Surrogate-model predictions

- ZnS, Bi_i with charge -1, zinc-blende: surrogate r2SCAN migration energy 0.9 eV
- Si, interstitial Ag atoms, q = 0, diamond-cubic: ML-estimated r2SCAN migration barrier 0.4 eV
- tetragonal ZrO2, Se_O bound to a nearest-neighbour O vacancy [+2]: ML-estimated r2SCAN migration barrier 2 eV
- HfO2, vacancy-mediated P_O (V_O partner) [+1], monoclinic: surrogate r2SCAN energy barrier for diffusion (excluding formation) 2.59 eV
- SnO2, W interstitial, q = +5, rutile: ML-predicted HSE06 hopping barrier for long-range diffusion 1.49 eV
- bulk 2H-WS2, P in interstitial configuration with charge -1: surrogate r2SCAN migration barrier 1.06 eV
- ZnTe [F-43m], interstitial germanium diffusion, zinc-blende, charge +2: ML-estimated r2SCAN long-range migration barrier 0.89 eV
- zinc-blende InP, S on interstitial sites, q = +1: ML-r2SCAN migration energy 1.13 eV
- LaAlO3, H in interstitial configuration, q = -1, rhombohedral: ML-r2SCAN migration energy 0.92 eV
- diamond, +1 state of Zr on interstitial sites: ML-estimated HSE06 migration barrier 2.41 eV
- LiTaO3, diffusing Ru interstitials [+1], rhombohedral: ML-estimated HSE06 migration barrier 1.79 eV
- SiO2, -2 state of S_O with a neighbouring V_O, α-quartz: surrogate r2SCAN migration barrier 4.94 eV